These calculated values have been blurred a little, so none is exact.

In the case of In0.25Ga0.75N on GaN(0001) with F incorporated interstitially at the interface (0.95×10¹⁴ cm⁻²), the segregation energy (from the interior of In0.25Ga0.75N) from approximate r2SCAN meta-GGA is about 0.2 eV.
Approximate HSE06 hybrid DFT predicts the segregation energy (from the interior of Si) for beryllium substituted for germanium or silicon at the interface of Si0.75Ge0.25 grown on Si(001) (1.69×10¹⁴ cm⁻²) (remark: the alloy is an ordered stand-in) to be about -0.21 eV.
With approximate r2SCAN meta-GGA, the segregation energy (from the interior of AlN) for Sn in place of Al or Ga at the interface of AlN on GaN(0001) (0.71×10¹⁴ per cm²) is about -0.08 eV.
The value we adopt for the approximate HSE06 hybrid DFT segregation energy (from the interior of AlN) of the AlN/GaN(0001) heterostructure with an interfacial N atom replaced by O (2.85×10¹⁴ cm⁻²) is about -0.5 eV.
Within approximate r2SCAN meta-GGA, the segregation energy (from the interior of Si0.5Ge0.5) for gallium substituted for germanium or silicon at the interface of Si0.5Ge0.5 grown on Si(110) (0.6×10¹⁴ cm⁻²) (remark: the alloy is an ordered stand-in) comes to about 0.00 eV.
Within the approximate r2SCAN meta-GGA approximation, the segregation energy (from the interior of In0.5Ga0.5P) for the In0.5Al0.5P/In0.5Ga0.5P(001) heterostructure with an interfacial P atom replaced by Bi (1.55×10¹⁴ cm⁻²) takes the value about 0.00 eV.
